Calculated results with some random noise added

## beta-Ga2O3 (C2/m), first-neighbour pair formed by Zr on the Ga sublattice and the V_Ga defect
approximate HSE06 results
remark: Zr_Ga–v_Ga can rearrange into a lower defect; v_Ga can rearrange into a lower defect
binding energy (positive if they attract) (Zr_Ga(+1) + v_Ga(-1) → Zr_Ga–v_Ga(0)): 0.46 eV

## BN (F-43m), first-neighbour pair formed by a single B vacancy and the H interstitial
approximate HSE06 results
transition level above valence band (+1/0): 0.03 eV

## rock-salt MgO, complex of gallium in place of one magnesium atom and a hydrogen interstitial
approximate HSE06 results
E(+2/0) − E_VBM: 3.92 eV

## low quartz (SiO2), Zr_Si-F_i pair
approximate HSE06 results
remark: Zr_Si–F_i can rearrange into a lower defect
ε(0/-1) above the valence band maximum: 1.63 eV

## HfO2, Fe_i^0, monoclinic, unpaired electrons: 2
approximate r2SCAN results
activation energy for migration (within the (1 0 0) plane): 2.44 eV

## zinc-blende GaAs (F-43m), C substituting for As next to a Ga vacancy
approximate HSE06 results
remark: C_As–v_Ga can rearrange into a lower defect; v_Ga can rearrange into a lower defect
binding energy (positive if they attract) (Fermi level at mid-gap): -0.73 eV

## Ta (Im-3m), interstitial He diffusion, bcc
approximate r2SCAN results
migration barrier (in all three dimensions): 0.27 eV

## WS2 (P63/mmc), F migration by the interstitial mechanism, bulk 2H, charge -1
approximate r2SCAN results
remark: r2SCAN's barrier changed by -0.12 eV from the smaller supercell to the larger, so it may not be converged in the cell's size
long-range migration barrier (within the (0 0 1) plane): 1.32 eV